Surrogate-model predictions

With surrogate r²SCAN+rVV10, we obtain for R-3m BaGeF6(11-20) on Cmcm BaZnOS(110) an ideal work of separation of 0.42 J/m2. Calculations on cubic RhSi(100) on cubic YNiBi(110) with surrogate r²SCAN+rVV10 (remark: this method failed a lab check: work of separation) yield an ideal work of separation of 2.14 J/m2. Calculations on tetragonal TiAl(110) on L12 Ni3Si(100) with surrogate r²SCAN+rVV10 yield an ideal work of separation of 4.98 J/m2. With surrogate r²SCAN+rVV10, we obtain for the Y(0001)–B-ended Ta2B(001) (CuAl2 type) interface (remark: this method has passed no lab check, and failed one on pairs that react) an ideal work of separation of 3.49 J/m2.